Estimates, from a fitted model

# ML-estimated band gap [eV]; ML-estimated room-temperature thermal conductivity [W/(m K)]; ML-estimated volume per atom [Å³/atom]
Sb2SeF14 | 5.2 0.97 15.29
Ce2Te3MoO12 (space group Pnma, orthorhombic) | 2.8 1.14 14.87
Cs2Ta9ZnS14 | 0.70 1.75 21.1
Sr2In2Se4.99Te0.01 | 2.2 0.77 28.6
BaK2Cu2S4 | 1.4 0.90 23.9
Cs6InSb3 | 0.8 0.454 44.7
Tl4Rb2Co2O5 | 1.6 1.07 21.9
Ag3SI0.31Br0.69 | 1.0 0.241 22.4